Surrogate-model predictions for real and hypothetical materials (not first-principles results)

crystal & method & remark & Young contact angle θ_Y [deg] \\
\hline
PbF2(111) (fluorite structure)–Cu3Au(111) interface & ML-r²SCAN+rVV10 & this method failed a lab check & 127 \\
Cr(110) on V-ended VB2(0001) (aluminium diboride structure) & ML-r²SCAN+rVV10 & this method failed a lab check & 52 \\